Surrogate-model predictions

Q: What does ML-predicted DFT (r2SCAN) give for lanthanum-vacancy-assisted migration of lanthanum-site rhenium in hexagonal La2O3 (q = -2)?
A: The migration barrier is 2.2 eV.

Q: What does ML-estimated DFT (r2SCAN) give for Y migration by the vacancy mechanism in TiO2 (P42/mnm) (rutile, on Ti's site, paired with a vacancy of Ti, charge -5)?
A: The migration barrier is 2 eV.

Q: What does ML-estimated DFT (r2SCAN) give for oxygen-vacancy-assisted migration of oxygen-site chlorine in wurtzite BeO (q = +3)?
A: The migration barrier is 2.72 eV.

Q: What does surrogate DFT (r2SCAN) give for P migration by the vacancy mechanism in Ir (Fm-3m) (fcc, on Ir's site, paired with a vacancy of Ir)?
A: The migration barrier is 1.64 eV.

Task: estimate the ML-DFT (r2SCAN) result for titanium-vacancy-assisted migration of titanium-site fluorine in TiN.
Answer: migration barrier 3.79 eV

Task: estimate the ML-estimated DFT (r2SCAN) result for diffusion of interstitial iodine in ordered crystalline InGaZnO4 (q = -1).
Answer: migration barrier 0.92 eV

Task: estimate the ML-DFT (r2SCAN) result for P migration by the interstitial mechanism in ZnO (P63mc) (wurtzite, charge -1).
Answer: migration barrier 1.16 eV

Task: estimate the surrogate DFT (r2SCAN) result for carbon-vacancy-assisted migration of carbon-site rhenium in 4H-SiC (q = -1).
Answer: migration barrier 4.16 eV

Q: What does ML-DFT (r2SCAN) give for diffusion of interstitial tantalum in GaN (q = 0)?
A: The migration barrier is 1.4 eV.

Task: estimate the estimated DFT (r2SCAN) result for diffusion of interstitial scandium in rhombohedral LaAlO3 (q = +3).
Answer: migration barrier 1.86 eV

Task: estimate the surrogate DFT (r2SCAN) result for Br migration by the vacancy mechanism in Ag (Fm-3m) (fcc, on Ag's site, paired with a vacancy of Ag).
Answer: migration barrier 0.73 eV

Q: What does surrogate DFT (r2SCAN) give for N migration by the interstitial mechanism in In2O3 (Ia-3) (bixbyite, charge +1)?
A: The migration barrier is 1.88 eV.

Task: estimate the surrogate DFT (r2SCAN) result for carbon-vacancy-assisted migration of carbon-site beryllium in diamond-cubic C (q = +2).
Answer: migration barrier 4.94 eV

Task: estimate the ML-DFT (r2SCAN) result for Sn migration by the interstitial mechanism in ZnS (F-43m) (zinc-blende, charge 0).
Answer: migration barrier 0.75 eV

Task: estimate the ML-DFT (r2SCAN) result for P migration by the interstitial mechanism in ZnTe (F-43m) (zinc-blende, charge +1).
Answer: migration barrier 0.52 eV

Q: What does estimated DFT (r2SCAN) give for silicon-vacancy-assisted migration of silicon-site iodine in fluorite-type CoSi2?
A: The migration barrier is 2.09 eV.

Task: estimate the ML-estimated DFT (r2SCAN) result for diffusion of interstitial antimony in tetragonal SnO (q = +1).
Answer: migration barrier 0.71 eV

Task: estimate the ML-DFT (r2SCAN) result for diffusion of interstitial tin in CdTe (q = +1).
Answer: migration barrier 0.69 eV

Q: What does ML-estimated hybrid DFT (HSE06) give for C migration by the vacancy mechanism in Y3Al5O12 (Ia-3d) (garnet, on O's site, paired with a vacancy of O, charge 0)?
A: The migration barrier is 1.81 eV.

Q: What does ML-DFT (r2SCAN) give for diffusion of interstitial palladium in cuprite Cu2O (q = +2)?
A: The migration barrier is 0.61 eV.

Task: estimate the ML-predicted DFT (r2SCAN) result for titanium-vacancy-assisted migration of titanium-site vanadium in rock salt TiC.
Answer: migration barrier 5.12 eV

Q: What does ML-predicted DFT (r2SCAN) give for oxygen-vacancy-assisted migration of oxygen-site selenium in rhombohedral LiTaO3 (q = 0)?
A: The migration barrier is 3.5 eV.

Task: estimate the surrogate hybrid DFT (HSE06) result for gallium-vacancy-assisted migration of gallium-site hafnium in GaP (q = -2).
Answer: migration barrier 2.15 eV

Task: estimate the estimated DFT (r2SCAN) result for diffusion of interstitial iodine in bixbyite Sc2O3 (q = -1).
Answer: migration barrier 1.71 eV